Estimated by a model fitted to DFT

{"compound": "zinc-blende ZnSe", "system": "0 state of interstitially diffusing S", "method": "ML-predicted r2SCAN", "activation energy for migration [eV]": 0.63}
{"compound": "polar orthorhombic HfO2", "system": "P at a site normally held by O directly beside substitutional Lu on the Hf site", "method": "ML-HSE06", "remark": "shallow levels aren't counted", "ε(+4/+2) measured down from the conduction band edge [eV]": 3.88}
{"compound": "germanium", "system": "nearest-neighbor pair of a H_i interstitial and a chromium atom at an interstitial site", "method": "ML-predicted HSE06", "binding energy (positive if they attract) (between neutral defects) [eV]": 1.92}
{"compound": "TiN", "system": "Nb_N–V_N complex, rock-salt", "method": "ML-estimated r2SCAN", "energy barrier for diffusion (excluding formation) [eV]": 4.02}
{"compound": "bixbyite In2O3", "system": "interstitially diffusing N in the -3 charge state", "method": "ML-predicted r2SCAN", "migration barrier [eV]": 2.06}
{"compound": "CaF2", "space_group": "Fm-3m", "system": "interstitially diffusing Au carrying total charge +2, fluorite-type", "method": "ML-estimated r2SCAN", "long-range migration barrier [eV]": 1.96}
{"compound": "romarchite (SnO)", "system": "I on O's site next to K on Sn's site", "method": "estimated HSE06", "fixed-charge binding energy (q = +1) [eV]": 0.71}
{"compound": "alpha-GaN", "system": "C_i-H_i complex", "method": "ML-HSE06", "pair binding energy for a Fermi level at the valence band's top [eV]": -0.51}
{"compound": "diamond cubic Si", "system": "Li_Si-O_i complex", "method": "ML-estimated HSE06", "binding energy (attraction positive) for Li_Si(-1) + O_i(0) → Li_Si–O_i(-1) [eV]": 1.17}
{"compound": "4H-silicon carbide", "system": "pair made of silicon on the carbon site and an interstitial vanadium atom", "method": "ML-predicted HSE06", "Eb (energy released on pairing) for EF = Ev + Eg/2 [eV]": 0.89}
{"compound": "monoclinic ZrO2", "system": "Se_int, q = +2", "method": "surrogate r2SCAN", "rate-limiting migration barrier [eV]": 2.49}
{"compound": "C", "space_group": "Fd-3m", "system": "substitutional O on the C sublattice paired with Se on the C site", "method": "ML-predicted HSE06", "binding energy, neutral complex from neutral partners [eV]": 5.32}